These calculated values have been blurred a little, so none is exact

{"formula": "zinc-blende GaAs", "case": "Cu substituting for Ga next to the As vacancy", "xc": "approximate HSE06", "remark": "the host may rearrange around Cu_Ga–v_As(-3); v_As can rearrange into a lower defect", "pair binding energy for a Fermi level at the conduction band's bottom [eV]": 0.23}
{"formula": "bixbyite Y2O3", "case": "Ge-on-Y substitution in the first coordination shell of the O_i defect", "xc": "approximate HSE06", "binding energy (positive if they attract) (Ge_Y(+1) + O_i(0) → Ge_Y–O_i(+1)) [eV]": 0.61}